Crystal	Theory	Remark	Result
a-Si–W–O (29.4 at.% Si, 2.9 at.% W and 67.6 at.% O)	ML-r²SCAN+rVV10	a learned potential made the glass	formation energy -2.89 eV per atom
amorphous Al70Hf14Si9Y7 oxide	ML-r2SCAN	a learned potential made the glass	static relative permittivity 10.2